Surrogate-model predictions

ML-predicted r²SCAN+rVV10 gives V(110)/Nb2C(01−12) (remark: this method has passed no lab check, and failed one on pairs that react) a reversible work per unit area to separate the interface into two free surfaces of 4.29 J m-2.
ML-predicted r²SCAN+rVV10 gives Cmcm YSi(111) on R-3m Al4C3(0001) (remark: this method failed a lab check: work of separation) a work per unit area to separate the interface into two free surfaces of 1.11 J m-2.
ML-predicted r²SCAN+rVV10 gives the GeS2(001)/CsN3(100) interface a work per unit area to separate the interface into two free surfaces of 0.24 J m-2.
ML-predicted r²SCAN+rVV10 gives the YB2(10-10)/TiIr3(110) interface a work per unit area to separate the interface into two free surfaces of 6.35 J m-2.
ML-predicted r²SCAN+rVV10 predicts that the FeNi3(111)/Pb(100) interface has a work per unit area to separate the interface into two free surfaces of 2.08 J m-2.
ML-predicted r²SCAN+rVV10 predicts that the Ti5Si4(100)/Sm2O2S(0001) interface (remark: this method failed a lab check: work of separation) has a work per unit area to separate the interface into two free surfaces of 2.16 J m-2.
ML-predicted r²SCAN+rVV10 gives the WB2(0001)/ZnSiO3(100) interface (remark: this method failed a lab check: work of separation) a work per unit area to separate the interface into two free surfaces of 2.5 J m-2.
ML-predicted r²SCAN+rVV10 predicts that the MoSi2(001)/ScN(100) interface (remark: this method failed a lab check: work of separation) has a work per unit area to separate the interface into two free surfaces of 3.22 J m-2.
ML-predicted r²SCAN+rVV10 predicts that the RuSb2(101)/CaSe(100) interface has a work per unit area to separate the interface into two free surfaces of 0.61 J m-2.
ML-predicted r²SCAN+rVV10 gives the Ti3B4(001)/ScAuSn(110) interface (remark: this method failed a lab check: work of separation) a work per unit area to separate the interface into two free surfaces of 2.63 J m-2.
ML-predicted r²SCAN+rVV10 gives the ZrNi3(10-10)/Ti(10-11) interface a work per unit area to separate the interface into two free surfaces of 4.86 J m-2.
ML-predicted r²SCAN+rVV10 gives the Ir(110)/NaYS2(10-14) interface (remark: this method failed a lab check: work of separation) a work per unit area to separate the interface into two free surfaces of 2.32 J m-2.